# A fitted model's guesses for known or invented materials (not simulated directly)

Calculations on Tl4Mn3Cl10 (space group I4/mmm) with ML-r2SCAN+rVV10 yield a cohesive energy with spin-orbit coupling of 3.2 eV/atom. Calculations on tetragonal ScC2TiAg2Au2 (space group #115) with ML-DFT-r2SCAN yield a cohesive energy with spin-orbit coupling of 4.9 eV/atom. Calculations on Sc4MoSb4 (space group I4/m) with ML-DFT-r2SCAN yield a cohesive energy with spin-orbit coupling of 4.3 eV/atom. With ML-DFT-r2SCAN, we obtain for triclinic LiTe2F9 (space group #2) a cohesive energy with spin-orbit coupling of 3.5 eV/atom. Calculations on Sr2NiIr3Sn4 (space group P-4m2) with ML-DFT-r2SCAN yield a cohesive energy with spin-orbit coupling of 4.4 eV/atom. Calculations on PbO2Br2 (space group C2/m) with ML-r2SCAN+rVV10 yield a cohesive energy with spin-orbit coupling of 2.7 eV/atom. Calculations on K2GeTeSeS (space group C2/m) with ML-r2SCAN+rVV10 yield a cohesive energy with spin-orbit coupling of 3.2 eV/atom. With ML-DFT-r2SCAN, we obtain for orthorhombic NbHfP (space group #74) a cohesive energy with spin-orbit coupling of 6.3 eV/atom. With ML-r2SCAN+rVV10, we obtain for monoclinic Pb5BaCl12 (space group #12) a cohesive energy with spin-orbit coupling of 3.1 eV/atom. Calculations on triclinic Ru2Bi4O11 (space group #2) with ML-DFT-r2SCAN yield a cohesive energy with spin-orbit coupling of 4.1 eV/atom. Calculations on WZr3Sb4 (space group R3) with ML-DFT-r2SCAN yield a cohesive energy with spin-orbit coupling of 4.8 eV/atom. With ML-DFT-r2SCAN, we obtain for orthorhombic BiVSi (space group #62) a cohesive energy with spin-orbit coupling of 3.7 eV/atom. Calculations on tetragonal Ir2ZrHfSr (space group #119) with ML-DFT-r2SCAN yield a cohesive energy with spin-orbit coupling of 6.0 eV/atom. With ML-DFT-r2SCAN, we obtain for rhombohedral Au12Mn2Sc3Cl (space group #160) a cohesive energy with spin-orbit coupling of 4.0 eV/atom. Calculations on trigonal W2PbSnCaO10 (space group #163) with ML-DFT-r2SCAN yield a cohesive energy with spin-orbit coupling of 5.6 eV/atom. Calculations on tetragonal CaSrI2Br2 (space group #139) with ML-r2SCAN+rVV10 yield a cohesive energy with spin-orbit coupling of 3.6 eV/atom. Calculations on tetragonal BiNi3Au4Ba2 (space group #115) with ML-DFT-r2SCAN yield a cohesive energy with spin-orbit coupling of 3.7 eV/atom. With ML-DFT-r2SCAN, we obtain for Ir2CuB (space group Cmcm) a cohesive energy with spin-orbit coupling of 5.9 eV/atom. Calculations on tetragonal Cr6MgSb (space group #123) with ML-DFT-r2SCAN yield a cohesive energy with spin-orbit coupling of 3.1 eV/atom. With ML-DFT-r2SCAN, we obtain for orthorhombic GaIn3Zr20Sb3P9 (space group #51) a cohesive energy with spin-orbit coupling of 5.5 eV/atom. With ML-DFT-r2SCAN, we obtain for orthorhombic Ga2In3Zn3Ge18 (space group #53) a cohesive energy with spin-orbit coupling of 3.2 eV/atom. Calculations on tetragonal IrLaPN (space group #129) with ML-DFT-r2SCAN yield a cohesive energy with spin-orbit coupling of 6.0 eV/atom. With ML-r2SCAN+rVV10, we obtain for rhombohedral LiNaGe2F6 (space group #146) a cohesive energy with spin-orbit coupling of 4.2 eV/atom. Calculations on orthorhombic Co2Ta (space group #65) with ML-DFT-r2SCAN yield a cohesive energy with spin-orbit coupling of 5.7 eV/atom.